# Machine-learning estimates (not first-principles results)

ML-r2SCAN+U gives monoclinic Mn3SnW3S12O (110) in C2/m (from the bulk band edges) an IP of 5.39 eV.

ML-r2SCAN+rVV10 predicts that BaTe2(112) (I4/mcm) covered by Cu(110) (Fm-3m) (remark: this method failed a lab check) has a work per unit area to separate the interface into two free surfaces of 1.49 J m-2.

an ML model of a dielectric-dependent hybrid + SOC gives the junction between β-In0.5Ga1.5O3 and β-Al0.75In0.5Ga0.75O3 (substrate: β-Al0.5In0.25Ga1.25O3(001)) (remark: this method failed a lab check) a CBO (β-Al0.75In0.5Ga0.75O3 relative to β-In0.5Ga1.5O3) of 0.37 eV.

ML-DFT (r2SCAN) gives trigonal PdPt2Sb12Au21 (0001) in P-3m1 an adsorption energy E_ads of H at the r2SCAN level of 0.11 eV.

ML-r2SCAN+rVV10 gives Au(111) on MoN(0001) (δ-MoN structure) (remark: this method failed a lab check) a reversible work per unit area to separate the interface into two free surfaces of 1.79 J m-2.

ML-r2SCAN+rVV10 gives orthorhombic CdZn4Se4Te (152) in Imm2 a surface energy of 0.49 J m-2.

ML-DFT (r2SCAN) gives monoclinic Sc7In5Si23C21 in C2/m a formation energy from the elements of -0.29 eV per atom.

ML-DFT (r2SCAN) gives tetragonal BaPb2BrF5 in P4/nmm a formation energy from the elements of -2.88 eV per atom.